Machine-learning estimates, not calculations

Crystal & Method & Remark & Interfacial work of separation [J m-2] \\
\hline
Fm-3m Au(100) on I4/mcm SrS2(112) & ML-predicted r2SCAN+rVV10 & this method failed a lab check: work of separation & 1.12 \\
Be(0001)/MgSiN2(100) (β-NaFeO2 structure) stack & ML-predicted r2SCAN+rVV10 & this method failed its lab check & 1.71 \\
R-3m Bi(01-12)/P42/m PdS(001) interface & ML-predicted r2SCAN+rVV10 & this method failed a lab check: work of separation & 1.13 \\
Pm-3m BaSnO3(100) on Pa-3 RuTe2(100) & ML-predicted r2SCAN+rVV10 & - & 0.51 \\
Fm-3m CdO(100)/I-42d AgAlTe2(101) interface & ML-predicted r2SCAN+rVV10 & - & 1.11 \\
P4/mmm MnPt(110)/Pm-3m RbCaF3(110) interface & ML-predicted r2SCAN+rVV10 & this method failed a lab check: work of separation & 0.85 \\
I4/mcm TlSe(211) on Fm-3m MgO(100) & ML-predicted r2SCAN+rVV10 & - & 0.46 \\
P63/mmc MoS2(0001)/P42/mnm SnO2(110) interface & ML-predicted r2SCAN+rVV10 & - & 0.36 \\